A fitted model's guesses for materials that may not exist (not first-principles results):

When Li6MgNi7O16 in #2 is calculated with ML-DFT (PBEsol), the bulk modulus is 127 GPa. When Ba3Ag2Au4 in #12 is calculated with ML-r2SCAN meta-GGA, the bulk modulus is 46.2 GPa. When HgZn2In2I6 in #2 is calculated with ML-r2SCAN+rVV10, the bulk modulus is 12.4 GPa. When Sc20Si3P2C10S5 in #187 is calculated with ML-r2SCAN meta-GGA, the bulk modulus is 125 GPa. We ran ML-r2SCAN+rVV10 on Rb3GeSe3 in #12 and found that its bulk modulus is 20.0 GPa. When Cu2Bi5As5Ir3 in P21 is calculated with ML-r2SCAN meta-GGA, the bulk modulus is 109 GPa. When Ca2Nb2CuTe2O12 in #2 is calculated with ML-r2SCAN meta-GGA, the bulk modulus is 72 GPa. We ran ML-r2SCAN meta-GGA on Ba2BiF7 in #6 and found that its bulk modulus is 59 GPa.